ML estimates (not simulated directly).

| compound | symmetry | functional | bulk over shear modulus |
|---|---|---|---|
| Pt13Ir12Ni3La9 | No. 217 | ML-r2SCAN | 2.76 |
| Co2InV3(PO4)6 | P1 | ML-r²SCAN+U | 2.54 |
| Ga4Tb3Sr3 | No. 15 | ML-r2SCAN | 1.83 |
| MnGe5Bi3As4 | No. 140 | ML-r²SCAN+rVV10 | 2.32 |
| AgXe2F10As | No. 140 | ML-r²SCAN+rVV10 | 2.77 |
| Ir7Lu4As6 | No. 229 | ML-r2SCAN | 2.69 |
| PdZr3Te6 | P-31m | ML-r2SCAN | 1.85 |
| Mn2Rh3Ta | No. 123 | ML-r2SCAN | 2.25 |